Machine-learning estimates, not calculations

We ran ML-predicted r2SCAN+rVV10 on P63/mmc VP(10-10) on I-42d CdSiAs2(101) (remark: this method failed a lab check: work of separation) and found that its work of separation per unit area is 1.02 J m⁻².

We ran ML-predicted r2SCAN+rVV10 on TmAu(111) covered by FeNi3(110) and found that its work of separation per unit area is 3.29 J m⁻².

We ran ML-predicted r2SCAN+rVV10 on R-3c LaCuO3(11-20) on P4/mmm CoPt(100) and found that its work of separation per unit area is 3.18 J m⁻².

We ran ML-predicted r2SCAN+rVV10 on InSb(111)A covered by Re(0001) (remark: this method failed a lab check: work of separation) and found that its work of separation per unit area is 2.2 J m⁻².

When the ZnTiO3(0001) (ilmenite type)/Al3Sc(111) interface is calculated with ML-predicted r2SCAN+rVV10 (remark: this method failed a lab check: a work of adhesion's change between two substrates), the interface separation energy is 1.28 J m⁻².

When the Ta2Si(112) (CuAl2 type)/Ce(001) interface is calculated with ML-predicted r2SCAN+rVV10 (remark: this method has passed no lab check, and failed one on pairs that react), the interface separation energy is 3.2 J m⁻².

We ran ML-predicted r2SCAN+rVV10 on Ge2ON2(100) covered by Ba3V2O8(0001) and found that its work of separation per unit area is 0.74 J m⁻².

When Fm-3m MgO(100) on I-42m Cu2ZnGeS4(001) is calculated with ML-predicted r2SCAN+rVV10, the work of separation per unit area is 0.51 J m⁻².

When LuN(100) covered by Mo5Si3(100) is calculated with ML-predicted r2SCAN+rVV10 (remark: this method failed a lab check: work of separation), the work of separation per unit area is 2.45 J m⁻².

We ran ML-predicted r2SCAN+rVV10 on TiB(001) covered by TiSi2(001) (Cmcm) and found that its work of separation per unit area is 3.62 J m⁻².

We ran ML-predicted r2SCAN+rVV10 on KF(100) covered by Zr3Te(110) (remark: this method failed a lab check: work of separation) and found that its work of separation per unit area is 0.61 J m⁻².

When NaNO3(11-20) covered by Ge(100) is calculated with ML-predicted r2SCAN+rVV10, the work of separation per unit area is 0.64 J m⁻².

We ran ML-predicted r2SCAN+rVV10 on BaNbO3(100) covered by LuMg(100) and found that its work of separation per unit area is 2.51 J m⁻².

When rhombohedral MoS2(0001) covered by Pm(0001) is calculated with ML-predicted r2SCAN+rVV10 (remark: this method failed a lab check: work of separation), the work of separation per unit area is 1.66 J m⁻².

We ran ML-predicted r2SCAN+rVV10 on rhombohedral MoS2(0001) covered by Nb6C5(021) (remark: this method failed a lab check: work of separation) and found that its work of separation per unit area is 1.06 J m⁻².

When HfRu(110) covered by NbGa3(101) is calculated with ML-predicted r2SCAN+rVV10, the work of separation per unit area is 3.73 J m⁻².